compound  functional  grain boundary segregation free energy [eV]
S-doped Al at 450 K  ML-r²SCAN  -1.09
Na-doped Ru at 850 K  ML-r²SCAN  -0.92
Pt-doped Ir at 600 K  ML-r²SCAN  -0.32
Mg-doped Cu at 700 K  ML-r²SCAN  -0.45
Ru-doped Ta at 600 K  ML-r²SCAN  -0.44
Nb-doped Al at 850 K  ML-r²SCAN  -0.36
Zn in Ru at 650 K  ML-r²SCAN  -0.47
Re-doped Ti at 400 K  ML-r²SCAN  -0.43
Sn-doped Co at 750 K  ML-r²SCAN  -0.64
Bi-doped Cu at 450 K  ML-r²SCAN  -1.05
Sr in Ni at 850 K  ML-r²SCAN  -2.16
In in Co at 400 K  ML-r²SCAN  -0.68
As-doped Co at 400 K  ML-r²SCAN  -0.61
Mg-doped Mo at 500 K  ML-r²SCAN  -0.54
Cl-doped Ti at 600 K  ML-r²SCAN  -0.38
Ba in hcp Co at 400 K  ML-r²SCAN  -2.07
C in Co at 550 K  ML-r²SCAN  -0.68
Te-doped Co at 450 K  ML-r²SCAN  -0.87
V-doped Pt at 600 K  ML-r²SCAN  0.00
F-doped Ag at 550 K  ML-r²SCAN  -0.62
H-doped Ag at 700 K  ML-r²SCAN  0.01
N-doped Rh at 550 K  ML-r²SCAN  -0.91
La-doped Pt at 550 K  ML-r²SCAN  -1.41
Al-doped Mo at 500 K  ML-r²SCAN  -0.25